{"compound": "CaY2BeO5 (calcium yttrium beryllium oxide)", "space_group": "No. 14", "method": "ML-r2SCAN+U", "specific heat at constant volume at 298 K [J g⁻¹ K⁻¹]": 0.554}
{"compound": "Ba5(PO4)3F", "space_group": "P63/m", "method": "ML-r2SCAN", "specific heat at constant volume at 298 K [J g⁻¹ K⁻¹]": 0.387}
{"compound": "Zr7V7Si23Sb7Pb", "space_group": "No. 162", "method": "ML-r2SCAN", "specific heat at constant volume at 298 K [J g⁻¹ K⁻¹]": 0.370}
{"compound": "AcZrO2N", "space_group": "Pnma", "method": "ML-r2SCAN", "specific heat at constant volume at 298 K [J g⁻¹ K⁻¹]": 0.288}
{"compound": "MnRh6SiAs3", "space_group": "P-6m2", "method": "ML-r2SCAN", "specific heat at constant volume at 298 K [J g⁻¹ K⁻¹]": 0.276}
{"compound": "InBr2", "space_group": "C2/m", "method": "ML-r2SCAN+U+rVV10", "specific heat at constant volume at 298 K [J g⁻¹ K⁻¹]": 0.267}
{"compound": "La2I5 (lanthanum iodide)", "space_group": "No. 11", "method": "ML-r2SCAN+rVV10", "specific heat at constant volume at 298 K [J g⁻¹ K⁻¹]": 0.189}
{"compound": "PdS2Br6", "space_group": "P-1", "method": "ML-r2SCAN+rVV10", "specific heat at constant volume at 298 K [J g⁻¹ K⁻¹]": 0.320}
{"compound": "FeTi2NbO8 (iron titanium niobium oxide)", "space_group": "No. 38", "method": "ML-r2SCAN+U", "specific heat at constant volume at 298 K [J g⁻¹ K⁻¹]": 0.608}
{"compound": "Cs4InS7 (cesium indium sulfide)", "space_group": "No. 140", "method": "ML-r2SCAN+rVV10", "specific heat at constant volume at 298 K [J g⁻¹ K⁻¹]": 0.323}
{"compound": "Sr4Ge3O10", "space_group": "Fmm2", "method": "ML-r2SCAN", "specific heat at constant volume at 298 K [J g⁻¹ K⁻¹]": 0.461}
{"compound": "intermetallic Ga3Rh5", "space_group": "No. 55", "method": "ML-r2SCAN", "specific heat at constant volume at 298 K [J g⁻¹ K⁻¹]": 0.261}
{"compound": "Sn3GaO (tin gallium oxide)", "space_group": "No. 63", "method": "ML-r2SCAN", "specific heat at constant volume at 298 K [J g⁻¹ K⁻¹]": 0.265}
{"compound": "AlAsSe", "space_group": "No. 6", "method": "ML-r2SCAN+rVV10", "specific heat at constant volume at 298 K [J g⁻¹ K⁻¹]": 0.370}
{"compound": "MnY2Se4 (manganese yttrium selenide)", "space_group": "No. 227", "method": "ML-r2SCAN", "specific heat at constant volume at 298 K [J g⁻¹ K⁻¹]": 0.304}
{"compound": "BePdS3 (beryllium palladium sulfide)", "space_group": "No. 199", "method": "ML-r2SCAN+rVV10", "specific heat at constant volume at 298 K [J g⁻¹ K⁻¹]": 0.497}
{"compound": "Ba3Ta2O (barium tantalum oxide)", "space_group": "No. 55", "method": "ML-r2SCAN+rVV10", "specific heat at constant volume at 298 K [J g⁻¹ K⁻¹]": 0.178}
{"compound": "AgPbRhO4", "space_group": "Imma", "method": "ML-r2SCAN", "specific heat at constant volume at 298 K [J g⁻¹ K⁻¹]": 0.289}
{"compound": "Ti6Pt2B (titanium platinum boride)", "space_group": "No. 189", "method": "ML-r2SCAN", "specific heat at constant volume at 298 K [J g⁻¹ K⁻¹]": 0.295}
{"compound": "Sn6SeS5", "space_group": "No. 12", "method": "ML-r2SCAN+rVV10", "specific heat at constant volume at 298 K [J g⁻¹ K⁻¹]": 0.303}
{"compound": "Na2MgSiO4", "space_group": "R3", "method": "ML-r2SCAN", "specific heat at constant volume at 298 K [J g⁻¹ K⁻¹]": 0.898}
{"compound": "Rb3Lu2Br9", "space_group": "R-3c", "method": "ML-r2SCAN+rVV10", "specific heat at constant volume at 298 K [J g⁻¹ K⁻¹]": 0.258}
{"compound": "Mg3V2Cr2As6O31", "space_group": "P21", "method": "ML-r2SCAN+U", "specific heat at constant volume at 298 K [J g⁻¹ K⁻¹]": 0.636}
{"compound": "KY2AgS4 (potassium yttrium silver sulfide)", "space_group": "No. 63", "method": "ML-r2SCAN", "specific heat at constant volume at 298 K [J g⁻¹ K⁻¹]": 0.413}
{"compound": "EuSe2 (europium selenide)", "space_group": "No. 14", "method": "ML-r2SCAN", "specific heat at constant volume at 298 K [J g⁻¹ K⁻¹]": 0.235}
{"compound": "Hg2Cd2SSe3", "space_group": "No. 9", "method": "ML-r2SCAN+rVV10", "specific heat at constant volume at 298 K [J g⁻¹ K⁻¹]": 0.213}
{"compound": "LiNiScF6 (lithium nickel scandium fluoride)", "space_group": "No. 102", "method": "ML-r2SCAN", "specific heat at constant volume at 298 K [J g⁻¹ K⁻¹]": 0.837}
{"compound": "Au2Ru6Mg4SrO20", "space_group": "No. 186", "method": "ML-r2SCAN", "specific heat at constant volume at 298 K [J g⁻¹ K⁻¹]": 0.410}
{"compound": "ZrSc5Nb2O14 (zirconium scandium niobium oxide)", "space_group": "No. 4", "method": "ML-r2SCAN", "specific heat at constant volume at 298 K [J g⁻¹ K⁻¹]": 0.576}
{"compound": "FeTl4Np2CaF18", "space_group": "No. 10", "method": "ML-r2SCAN", "specific heat at constant volume at 298 K [J g⁻¹ K⁻¹]": 0.339}
{"compound": "intermetallic ZrNiPb", "space_group": "No. 166", "method": "ML-r2SCAN", "specific heat at constant volume at 298 K [J g⁻¹ K⁻¹]": 0.201}
{"compound": "KH2Sm10O8S4", "space_group": "No. 2", "method": "ML-r2SCAN", "specific heat at constant volume at 298 K [J g⁻¹ K⁻¹]": 0.286}